Estimates, from a fitted model

The ML-estimated lattice parameter of SrCu$_{2}$As$_{1.42}$Sb$_{0.58}$ [I4/mmm] is usually quoted as 4.73 Å.